1. monoclinic CaRuF₅ (C2/c): ML-r2SCAN shifted to the HSE06 gap estimated E_onset − Eg 0.269 eV
2. orthorhombic Cd₂AsI₂ (Pbca): ML-r2SCAN+rVV10 shifted to the HSE06 gap estimated E_onset − Eg 0.263 eV
3. monoclinic Co(VO)₂(AuO₄)₂ (P2₁/c): ML-r2SCAN+U shifted to the HSE06 gap estimated E_onset − Eg 0.106 eV
4. rhombohedral Na₂BiGaBr₆ (R3): ML-r2SCAN+rVV10 shifted to the HSE06 gap estimated E_onset − Eg 0.062 eV
5. monoclinic Na₃GaO₃ (C2/m): ML-r2SCAN shifted to the HSE06 gap estimated E_onset − Eg 0.085 eV
6. rhombohedral antimonous sulfate (R3̄): ML-r2SCAN shifted to the HSE06 gap estimated E_onset − Eg 0.040 eV
7. tetragonal Cs₃Ca₂Cl₇ (I4/mmm): ML-r2SCAN+rVV10 shifted to the HSE06 gap estimated E_onset − Eg 0.141 eV
8. Mg3TaO5 (P1): ML-r2SCAN shifted to the HSE06 gap estimated E_onset − Eg 0.198 eV